Estimates for ideal, clean interfaces

| formula | functional | work of separation [J/m²] |
|---|---|---|
| P21/c Pt5Se4(001) on Pm-3m NbIr3(100) | ML-r²SCAN+rVV10 | 2.95 |
| Fm-3m LiBr(100) on P-3m1 Sm2O2S(01-11) | ML-r²SCAN+rVV10 | 0.6 |